Estimates, from a fitted model

Columns: ML-estimated thermal conductivity [W/(m K)]; ML-estimated highest zone-centre phonon frequency [cm⁻¹]; ML-estimated coefficient of linear thermal expansion [ppm/°C]; ML-estimated volume per atom [Å³]; ML-estimated volume modulus [GPa]
Te0.98Se0.02: 1.54, 152, 27.6, 33.9, 19.5
Al1.84Eu0.16SiO5: 7.1, 1080, 5.8, 10.00, 181
YS2SbO: 2.10, 529, 13.8, 20.6, 61
HfMgCdHgTe5: 0.66, 251, 9.1, 31.5, 29.3
CrGe2: 3.87, 268, 17.8, 14.39, 118
Ba0.576Ca2.304Mn0.03Al2Fe0.09Si3O12: 5.1, 1016, 7.2, 10.91, 154
Si3Bi4Te12 [No. 220]: 0.72, 364, 14.9, 32.3, 28.7
LaSbTe2O: 1.19, 397, 15.4, 27.0, 44.1